A fitted model's guesses for known or invented materials

Crystal	Space group	System	Method	Remark	Result
Ti3Si3Po3W7	Immm	(103) surface	ML-r²SCAN	-	work function 4.22 eV
Cu2ZnSiSe3S	Cm	-	ML-r²SCAN	-	energy of formation -0.53 eV/atom
InMnIrO$_6$	P4$_2$nm	-	ML-r2SCAN+U	without LO-TO splitting	top optical phonon 740 cm-1
Ca2SeI2	R-3m	(0001) surface	ML-r2SCAN+D4	-	ionization energy 6.64 eV
melt-quenched amorphous Al-Ga-O-N (cation ratio Al:Ga = 86:14, N/(N+O) = 0.08)	-	-	ML-r2SCAN with HSE06's shift	a learned potential made the glass; this method failed a lab check	estimated Tauc gap 4.64 eV
TiN(001) on Sc2Si2O7(111) (thortveitite structure)	-	-	ML-r2SCAN+rVV10 with HSE06 band edges	-	electron barrier 1.38 eV
(100)-oriented SrTh$_{31}$ surface	Pm$\bar{3}$m	-	ML-r²SCAN	-	work function 3.16 eV
Gd$_3$ZnGa$_2$CuS$_9$	C222	-	ML-r²SCAN	-	estimated band gap 1.62 eV
ZrC(100) [Fm$\bar{3}$m] grown on Cu$_3$PSe$_4$(110) [Pmn2$_1$]	-	-	ML-r2SCAN+rVV10	this method failed a lab check	work of separation 0.96 J/m²
(001)-oriented InPt$_5$Si surface	Cm	-	ML-r²SCAN	-	surface energy 1.52 J/m2
(130)-oriented BiSnTe surface	Imm2	-	ML-r²SCAN	-	work function 4.22 eV
amorphous Si91Mg9 oxynitride with 40% N	-	-	an ML model of a learned potential	-	density 2.65 g/cm³
melt-quenched amorphous Si-Mg-O-N (cation ratio Si:Mg = 80:20, N/(N+O) = 0.54)	-	-	ML-r²SCAN	a learned potential made the glass	static dielectric constant 7.8
ScTaCo2Sb2	Pmn21	Sb on Co's site	ML-r2SCAN with HSE06 band edges	further charges may be stable	transition level above valence band (+1/0) 0.92 eV
(001)-oriented MgB$_{10}$Au$_7$ surface	C2/m	-	ML-RPBE	-	adsorption energy of H by RPBE 0.03 eV
β-Al$_{0.5}$In$_{0.25}$Ga$_{1.25}$O$_3$/β-Al$_{1.25}$In$_{0.25}$Ga$_{0.5}$O$_3$ interface, ($\bar{2}$01) orientation, at the in-plane lattice constant of β-Al$_{1.5}$Ga$_{0.5}$O$_3$	-	-	an ML model of a dielectric-dependent hybrid + SOC	this method failed a lab check	electron barrier from the first layer into the second 0.54 eV
melt-quenched amorphous Si-Mg-O-N (cation ratio Si:Mg = 91:9, N/(N+O) = 0.26)	-	-	ML-r²SCAN	a learned potential made the glass	estimated gap with tail states 3.77 eV
(001)-oriented SiRh$_2$Pb$_6$Se$_7$S$_4$ surface	C2/c	-	ML-r2SCAN+rVV10	-	ionization energy 5.15 eV
VTe$_2$/1L Sb$_2$Te$_3$ junction	-	-	ML-r2SCAN+rVV10 with HSE06 band edges	this method failed a lab check	electron barrier 0.31 eV
melt-quenched amorphous B-Si-Al-P-O-N (cation ratio B:Si:Al:P = 33:30:27:10, N/(N+O) = 0.17)	-	-	ML-r2SCAN with HSE06's shift	a learned potential made the glass; this method failed a lab check	estimated Tauc gap 5.98 eV
Al3Te5	P21/c	(011) surface	ML-r²SCAN	-	ionization energy 5.27 eV
PdSb/diamond(111) contact	-	-	ML-r2SCAN with HSE06 band edges	this method failed a lab check	electron barrier 4.12 eV
CuAu(101) on VN(110) (rock salt structure)	-	-	ML-r2SCAN+rVV10	this method failed a lab check	work of separation 2.44 J/m²
NaNbO$_3$/KTa$_x$Nb$_{1-x}$O$_3$ (x = 0.25) interface, (001) orientation, at the in-plane lattice constant of NaSbO$_3$	-	-	an ML model of a dielectric-dependent hybrid + SOC	this method failed a lab check	electron barrier from the first layer into the second -0.34 eV
KLa$_3$F$_{10}$	Fm$\bar{3}$m	vacancy on the F sublattice, in the growth environment that most promotes this defect	ML-r2SCAN with HSE06 band edges	further charges may be stable	formation energy with Fermi level in mid gap -2.17 eV
a-Fe–Si–B (62 at.% Fe, 15 at.% Si and 23 at.% B)	-	-	ML-r²SCAN	a learned potential made the glass	formation energy -0.05 eV/atom
In$_4$SiO$_8$	P$\bar{4}$m2	-	ML-r²SCAN	-	estimated band gap 1.73 eV
KMgH$_3$(110) [Pm$\bar{3}$m] with a La$_2$Pd$_2$O$_5$(111) [P4$_2$/m] overlayer, coincidence cell 2	-	-	ML-r2SCAN+rVV10 with HSE06 band edges	-	valence offset (film less substrate) 0.39 eV
Ni$_2$Ga$_3$/3C-SiC(100) contact	-	-	ML-r²SCAN	-	interface energy 1.82 J/m²
TmFe4In	P6/mmm	-	ML-r²SCAN	-	energy of formation -0.06 eV/atom
In$_{0.375}$Ga$_{0.625}$As$_{0.5}$Sb$_{0.5}$/InAs interface, (110) orientation, at the in-plane lattice constant of InAs	-	-	ML-HSE06 + SOC	this method failed a lab check	hole barrier from the first layer into the second 0.38 eV
Y$_4$IrAl	F$\bar{4}$3m	neutral vacancy on the Ir sublattice, iridium chemical potential at its upper limit	ML-r²SCAN	-	defect formation energy 2.99 eV